Estimates, from a fitted model

Columns: ML-estimated heat of formation [eV/atom]; ML-estimated heat conductivity [W/mK]; ML-estimated highest optical phonon frequency [cm⁻¹]; ML-estimated modulus of rigidity [GPa]; ML-estimated volume per atom [Å³ per atom]
Fe$_{2}$Pb$_{3}$S$_{16}$V$_{4}$: -0.67 1.25 491 17.9 21.4
TiBi: -0.38 3.92 235 38.8 23.6
Si$_{7}$AgSN$_{9}$: -1.13 9.4 1094 90 12.23
HfV: -0.06 15.0 232 32.4 18.12
Cd(HSe)$_{2}$: -0.28 2.12 2377 8.1 20.6
aluminum difluoride: -3.18 4.70 661 21.0 13.49
Hf$_{6}$Fe$_{23}$: -0.19 18.0 326 80 13.54
Dy$_{3}$Pt$_{6}$Si$_{2}$: -1.16 10.4 330 66 17.84